Output of a DFT surrogate for materials that may not exist (not first-principles results):

Calculations on a Cl dopant on an O site (Cl_O) in niobium oxide arsenate in #2 with ML-HSE (remark: further charges may be stable) yield a (−1/0) defect level above the top of the valence band of 3.80 eV.
With ML-HSE, we obtain for a Si dopant on a Nb site (Si_Nb) in Li4TaNb3O12 in #146 (remark: further charges may be stable) a (−1/0) defect level above the top of the valence band of 1.24 eV.
Calculations on antisite Te on the Sb sublattice (Te_Sb) in antimony telluride in #9 with ML-HSE (remark: further charges may be stable) yield a (−1/0) defect level above the top of the valence band of 0.33 eV.
Calculations on an O-site vacancy (v_O) in BaAg2CaV2O8 in #147 with ML-r²SCAN with HSE06 band edges (remark: further charges may be stable) yield a (−1/0) defect level above the top of the valence band of 3.51 eV.
Calculations on a F dopant on an O site (F_O) in CsLi4LuO7 in #82 with ML-r²SCAN with HSE06 band edges (remark: further charges may be stable) yield a (−1/0) defect level above the top of the valence band of 1.93 eV.
Calculations on a Co dopant on a Sr site (Co_Sr) in ordered Sr0.5Ca1.5Ge in #26 with ML-DD-RSH-CAM (remark: further charges may be stable) yield a (−1/0) defect level above the top of the valence band of 0.45 eV.
Calculations on a Li dopant on a Cd site (Li_Cd) in Cu2CdSiTe2S2 in #42 with ML-r²SCAN with HSE06 band edges (remark: further charges may be stable) yield a (−1/0) defect level above the top of the valence band of 0.05 eV.
With ML-HSE, we obtain for N on S's site in RhSnS in P21/c (remark: further charges may be stable) a (−1/0) defect level above the top of the valence band of 0.13 eV.
Calculations on a C dopant on an As site (C_As) in Cs2As2SeS3 in #15 with ML-HSE (remark: further charges may be stable) yield a (−1/0) defect level above the top of the valence band of 1.12 eV.
With ML-r²SCAN+rVV10 with HSE06 band edges, we obtain for a Mn dopant on a Ga site (Mn_Ga) in silver gallium telluride in #122 (remark: further charges may be stable) a (−1/0) defect level above the top of the valence band of 0.16 eV.
Calculations on antisite S on the Li sublattice (S_Li) in LiPrS2 in #166 with ML-r²SCAN with HSE06 band edges (remark: further charges may be stable; 4f levels left out) yield a (−1/0) defect level above the top of the valence band of 1.23 eV.
With ML-r²SCAN with HSE06 band edges, we obtain for Co on Ta's site in YTaO4 in C2/c (remark: further charges may be stable) a (−1/0) defect level above the top of the valence band of 1.39 eV.
With ML-HSE, we obtain for I vacancy in IAs in C2/m (remark: further charges may be stable) a (−1/0) defect level above the top of the valence band of 0.93 eV.
With ML-r²SCAN with HSE06 band edges, we obtain for a Sr dopant on an Ag site (Sr_Ag) in Ag5BiS4 in #59 (remark: further charges may be stable) a (−1/0) defect level above the top of the valence band of 1.12 eV.
With ML-DD-RSH-CAM, we obtain for a N dopant on an O site (N_O) in TmMoO4F in #12 (remark: further charges may be stable; 4f levels left out) a (−1/0) defect level above the top of the valence band of 4.11 eV.
With ML-HSE, we obtain for antisite Ti on the As sublattice (Ti_As) in AgTiO(AsO4) in #15 (remark: further charges may be stable) a (−1/0) defect level above the top of the valence band of 0.66 eV.